Machine-learning estimates, not calculations

Cu2WS4(001)/CaO(100) was studied in ML-r2SCAN+rVV10, where its work of separation equals 0.33 J m⁻².